formula; symmetry; system; theory; remark; result
monolayer WSi₂N₄ contacted by TiSe₂; -; -; ML-r2SCAN+rVV10; -; energy per unit area to separate the interface into unrelaxed slabs 0.3 J/m^2
CIn₂Ir₂Ni₄; P4/mmm; (001) facet; ML-DFT-r2SCAN; -; surface energy γ 1.7 J/m^2
Ag₂In₂STe₃; C2; F dopant on a Te site (F_Te); ML-DFT-HSE06; further charges may be stable; E(0/+1) - E_VBM 1.0 eV
amorphous As30Sb19Si12Te39; -; -; ML-r2SCAN+D3; a learned potential made the glass; predicted electronic band gap ignoring tail states 1.1 eV
MgGaON; Pmc21; Ga on Mg's site; ML-DFT-HSE06; further charges may be stable; E(0/+1) - E_VBM 3.4 eV
Mg₃N₈Th₅; R-3m; (01-12) facet; ML-DFT-PBEsol; -; surface energy γ 0.9 J/m^2
Al₂LaPd₂Y; P-3m1; -; ML-DFT-r2SCAN; -; formation energy from the elements -0.8 eV per atom
Be₃NRe; R3m; (11-20) facet; ML-DFT-r2SCAN; -; surface energy γ 2.2 J/m^2
hexagonal CdS(10-10)/ZrGeO₄(112) junction; -; -; ML-r2SCAN+rVV10; this method failed a lab check; work of separation 0.8 J/m^2
Ba₇O₂₃Po₃Ti₅; Pmmm; -; ML-DFT-HSE06; without LO-TO splitting; maximum zone-center phonon frequency (no LO-TO splitting) 828 1/cm
Al₁₅AsCu₁₆Se₂₄Te₈; P1; (110) facet; ML-DFT-r2SCAN; -; surface energy γ 0.4 J/m^2
CdCs₂HgRb₂S₄; P-4m2; -; ML-DFT-r2SCAN; -; bulk modulus B 24 GPa